## W5Si3/β-Ga2O3(-201)
ML-r2SCAN results
interface energy per unit area: 0.64 J/m2

## chalcopyrite Ga0.5Al0.5P, (102) slab
ML-r²SCAN+rVV10 results
surface formation energy: 1.13 J/m2